Machine-learning estimates, not calculations

crystal, functional, remark, work of separation (WoS) [J/m²]
bct In(001)/cubic ScAl3(100) interface, ML-predicted r²SCAN+rVV10, -, 1.58
cubic ErSb(100)/trigonal Sb2Te(0001) interface, ML-predicted r²SCAN+rVV10, -, 0.53
3C-Ag(100)/double perovskite Ca3WO6(001) interface, ML-predicted r²SCAN+rVV10, this method failed a lab check: work of separation, 0.93
orthorhombic CaZrO3(100)/tetragonal LaOF(100) interface, ML-predicted r²SCAN+rVV10, -, 1.14
tetragonal K2HgO2(110)/orthorhombic SnWO4(010) interface, ML-predicted r²SCAN+rVV10, -, 0.37
monoclinic CuAl(10-1)/antifluorite Ir2P(100) interface, ML-predicted r²SCAN+rVV10, -, 5.3
body-centered cubic Ta(100)/orthorhombic GeS(001) interface, ML-predicted r²SCAN+rVV10, this method failed a lab check: work of separation, 2.97
hexagonal Co(0001)/cubic La(111) interface, ML-predicted r²SCAN+rVV10, -, 3.36
tetragonal Ta2Ni(110)/tetragonal FePt(001) interface, ML-predicted r²SCAN+rVV10, -, 5.87
tetragonal MoSi2(101)/orthorhombic Pd7Se4(110) interface, ML-predicted r²SCAN+rVV10, -, 2.84
fcc Cu(110)/β-Ta2N(0001) interface, ML-predicted r²SCAN+rVV10, -, 4.43
cubic NiMnSb(110)/hexagonal SrAgP(10-10) interface, ML-predicted r²SCAN+rVV10, this method failed a lab check: work of separation, 1.1